These calculated values have been blurred a little, so none is exact

## ZrO2 (P21/c), Y migration by the vacancy mechanism, monoclinic, on Zr's site, paired with a vacancy of Zr, charge -5
approximate HSE06 results
remark: The guest and the vacancy have formal charges of one sign, so they may repel, and be kept together only by the definition
migration barrier height along [0 0 1]: 2.5 eV

## wurtzite beryllium oxide, Coᵢ diffusion, q = +1, unpaired electrons: 2
approximate HSE06 results
Em in the (0 0 1) plane: 0.95 eV

## bixbyite indium oxide, Moᵢ diffusion, q = +3, unpaired electrons: 3
approximate r2SCAN results
remark: At the lowest form or the saddle a carrier is only weakly bound, and spreads over much of the supercell
E_mig for 3D diffusion: 2.43 eV